## trigonal As1 Mn1 Pt1 S6 (space group P-31c, No. 163)
ML-DFT-r2SCAN results
density: 4.98 g/cc

## tetragonal Ca1 Mg1 Y2 (space group P4/mmm, No. 123)
ML-DFT-r2SCAN results
density: 3.05 g/cc

## triclinic Br1 H2 I5 Np1 Rb2 Se1 (space group P-1, No. 2)
ML-r²SCAN+rVV10 results
density: 4.60 g/cc

## triclinic C6H12CuN6S10 (space group P-1, No. 2)
ML-r²SCAN+rVV10 results
density: 1.93 g/cc

## monoclinic In2 Ir1 Sc1 (space group P21/c, No. 14)
ML-DFT-r2SCAN results
density: 9.4 g/cc

## trigonal As1 Sb1 Sn3 (space group P3m1, No. 156)
ML-r²SCAN+rVV10 results
density: 6.26 g/cc

## InGa3Sb2S10 (space group F-43m)
ML-r²SCAN+rVV10 results
density: 4.03 g/cc

## orthorhombic H6 Li3 Tc1 (space group Pnnm, No. 58)
ML-r²SCANh results
density: 2.57 g/cc